Machine-learning estimates, not calculations

* trigonal SrMg2Sb2(0001)/tetragonal thallium monoselenide (100) stack: ML-r2SCAN+rVV10 ideal work of separation 0.6 J/m^2
* potassium(110)/nickel disilicide (111) stack: ML-r2SCAN+rVV10 (remark: this method has passed no lab check, and failed one on pairs that react) ideal work of separation 1.2 J/m^2
* I-4 Ti3Ge(110) on Fm-3m Ag(110): ML-r2SCAN+rVV10 ideal work of separation 2.3 J/m^2
* monoclinic zirconium tritelluride (001)/orthorhombic cobalt monoboride (210) stack: ML-r2SCAN+rVV10 ideal work of separation 1 J/m^2
* orthorhombic cobalt digermanide (110)/hexagonal rhenium(10-10) stack: ML-r2SCAN+rVV10 ideal work of separation 4.3 J/m^2
* P42/mnm IrO2(100) on R-3m NaRhO2(10-14): ML-r2SCAN+rVV10 (remark: this method failed a lab check: work of separation) ideal work of separation 1.9 J/m^2
* gold(001)/calcium oxide (001) stack: ML-r2SCAN+rVV10 (remark: this method failed a lab check: a work of adhesion's change between two substrates) ideal work of separation 0.9 J/m^2
* Cu3Au(111) on GeO2(101) (rutile structure): ML-r2SCAN+rVV10 (remark: this method failed a lab check: a work of adhesion's change between two substrates) ideal work of separation 1.4 J/m^2
* trigonal samarium oxysulfide (01-11)/rhombohedral indium fluoride (01-12) stack: ML-r2SCAN+rVV10 ideal work of separation 1.4 J/m^2
* tetragonal niobium phosphide (101)/trigonal Ba5Ta4O15(0001) stack: ML-r2SCAN+rVV10 (remark: this method failed a lab check: work of separation) ideal work of separation 0.4 J/m^2
* cubic sodium(111)/cubic strontium zirconate (100) stack: ML-r2SCAN+rVV10 (remark: this method failed a lab check: work of separation) ideal work of separation 0.8 J/m^2
* cubic MgAu(100)/cubic strontium sulfide (100) stack: ML-r2SCAN+rVV10 (remark: this method failed a lab check: work of separation) ideal work of separation 0.7 J/m^2
* hexagonal Y5Ge3(10-10)/tetragonal thorium oxytelluride (001) stack: ML-r2SCAN+rVV10 (remark: this method failed a lab check: work of separation) ideal work of separation 1.2 J/m^2
* rhombohedral antimony(0001)/cubic AuZn(110) stack: ML-r2SCAN+rVV10 ideal work of separation 0.9 J/m^2
* Mg(0001) on TaSi2(10−11) (C40 structure): ML-r2SCAN+rVV10 (remark: this method has passed no lab check, and failed one on pairs that react) ideal work of separation 1.9 J/m^2
* P-6m2 TaN(10-10) on Fm-3m MgS(100): ML-r2SCAN+rVV10 (remark: this method failed a lab check: work of separation) ideal work of separation 0.4 J/m^2